Properties predicted by machine learning for real and hypothetical materials (not calculations).

Compound & Functional & Remark & Interfacial cleavage energy [J/m^2] \\
\hline
yttrium monosilicide (111) (CrB structure) with an iron(110) overlayer & ML-r2SCAN+rVV10 & this method failed a lab check & 3.11 \\
aluminum fluoride (11−20) (rhombohedral trifluoride structure) with a lead(111) overlayer & ML-r2SCAN+rVV10 & this method failed a lab check & 0.20 \\
calcium fluoride (111) (fluorite structure) with a lanthanum(111) overlayer & ML-r2SCAN+rVV10 & this method failed a lab check & 0.61 \\
molybdenum monocarbide (10−11) (tungsten carbide structure) with a nickel monoaluminide (110) overlayer & ML-r2SCAN+rVV10 & this method failed a lab check & 3.22 \\